Machine-learning estimates, not calculations

[estimated HSE06 hybrid DFT] 3C-CSi, Be-on-C substitution complexed with H in an interstitial position (Be_C–H_i) (remark: shallow levels aren't counted): transition level below conduction band (+1/0) = 1.82 eV
[estimated r2SCAN meta-GGA] monoclinic HfO2 (hafnium oxide) in P21/c, interstitial N (N_i) diffusion, monoclinic, q=-1: migration barrier = 1.85 eV